Predictions of a model fitted to DFT for materials that may not exist (not simulated directly).

[ML-r²SCAN] orthorhombic SrTi₂O₅ (strontium titanium oxide) [Pmmn], at T = 300 K: isotopically pure lattice thermal conductivity = 5.3 W/(m K)
[ML-r²SCAN] orthorhombic Ca₂Ga₂O₅ (calcium gallium oxide) [Fmmm], at T = 300 K: isotopically pure lattice thermal conductivity = 4.0 W/(m K)
[ML-r²SCAN+U] monoclinic Lu₂MgMnO₆ (lutetium magnesium manganese oxide) [P2₁/c], at T = 300 K: isotopically pure lattice thermal conductivity = 6.1 W/(m K)
[ML-r²SCAN+rVV10] Cr2P3As3TeS3 [P-4n2], temperature: 300: mean lattice thermal conductivity with one isotope of each element at 300 K by the Boltzmann equation in r2SCAN = 5.3 W/(m K)